{"formula": "Nb2O5", "sg": "#55", "xc": "ML-DFT (r2SCAN)", "mean longitudinal polar phonon [meV]": 84}
{"formula": "Bi6O4Sr13", "sg": "#115", "xc": "ML-DFT (r2SCAN)", "mean longitudinal polar phonon [meV]": 23}
{"formula": "BaBi2Ca2Ga6O18Sr", "sg": "#38", "xc": "ML-DFT (r2SCAN)", "mean longitudinal polar phonon [meV]": 53}
{"formula": "Ba3F9FrRb2", "sg": "#2", "xc": "ML-DFT (r2SCAN)", "mean longitudinal polar phonon [meV]": 34}
{"formula": "RuSbTe", "sg": "#14", "xc": "ML-DFT (r2SCAN)", "mean longitudinal polar phonon [meV]": 29}
{"formula": "BiSbSeTe2", "sg": "#160", "xc": "ML-r2SCAN+rVV10 and r2SCAN", "mean longitudinal polar phonon [meV]": 17}
{"formula": "MgCdSn2As4", "sg": "I-4", "xc": "ML-r2SCAN+rVV10 and r2SCAN", "mean longitudinal polar phonon [meV]": 28}
{"formula": "BrNb3O7", "sg": "#8", "xc": "ML-DFT (r2SCAN)", "mean longitudinal polar phonon [meV]": 76}
{"formula": "O8Sb2SrZn2", "sg": "#2", "xc": "ML-DFT (r2SCAN)", "mean longitudinal polar phonon [meV]": 50}
{"formula": "Li8O6Ti", "sg": "#148", "xc": "ML-DFT (r2SCAN)", "mean longitudinal polar phonon [meV]": 86}
{"formula": "TbPO4", "sg": "P21/c", "xc": "ML-DFT (r2SCAN)", "mean longitudinal polar phonon [meV]": 59}
{"formula": "In6O8PdSc2", "sg": "#81", "xc": "ML-DFT (r2SCAN)", "mean longitudinal polar phonon [meV]": 53}
{"formula": "TlHCl2", "sg": "I4/mcm", "xc": "ML-r2SCAN+rVV10 and r2SCAN", "mean longitudinal polar phonon [meV]": 22}
{"formula": "CsKS2SeSn", "sg": "#12", "xc": "ML-r2SCAN+rVV10 and r2SCAN", "mean longitudinal polar phonon [meV]": 19}
{"formula": "Zn2O", "sg": "Fd-3m", "xc": "ML-DFT (r2SCAN)", "mean longitudinal polar phonon [meV]": 51}
{"formula": "CaLa2S2Se2", "sg": "#10", "xc": "ML-r2SCAN+rVV10 and r2SCAN", "mean longitudinal polar phonon [meV]": 31}
{"formula": "Ba3NP", "sg": "#221", "xc": "ML-r2SCAN+rVV10 and r2SCAN", "mean longitudinal polar phonon [meV]": 31}
{"formula": "ordered SnAs0.5P0.5", "sg": "#122", "xc": "ML-DFT (r2SCAN)", "mean longitudinal polar phonon [meV]": 30}
{"formula": "Li2O2", "sg": "#194", "xc": "ML-r2SCAN+rVV10 and r2SCAN", "mean longitudinal polar phonon [meV]": 73}
{"formula": "CaBe2(PO4)2", "sg": "P-1", "xc": "ML-DFT (r2SCAN)", "mean longitudinal polar phonon [meV]": 71}
{"formula": "Br4Cs2Pt", "sg": "#123", "xc": "ML-r2SCAN+rVV10 and r2SCAN", "mean longitudinal polar phonon [meV]": 12}
{"formula": "InGeSe", "sg": "R-3m", "xc": "ML-r2SCAN+rVV10 and r2SCAN", "mean longitudinal polar phonon [meV]": 25}
{"formula": "AgCu3P8", "sg": "#4", "xc": "ML-DFT (r2SCAN)", "mean longitudinal polar phonon [meV]": 19}
{"formula": "Ho3ScCu2SnS9", "sg": "P21", "xc": "ML-DFT (r2SCAN)", "mean longitudinal polar phonon [meV]": 32}